Neural-network predictions for real and hypothetical materials:

With ML-r2SCAN with HSE06 band edges, we obtain for Te on As's site in Ta4Co5As5 in I-4 (in the growth that favours it most) (remark: further charges may be stable) a ΔH$_{f}$ (E$_{F}$ = E$_{VBM}$ + E$_{g}$/2) of 0.1 eV. Calculations on Vac$_{Ce}$ in triclinic Ce$_{3}$Zr$_{2}$Ti$_{4}$N$_{12}$ in P$\bar{1}$ (in the growth that favours it most) with ML-r2SCAN with HSE06 band edges (remark: further charges may be stable) yield a ΔH$_{f}$ (E$_{F}$ = E$_{VBM}$ + E$_{g}$/2) of 4.7 eV.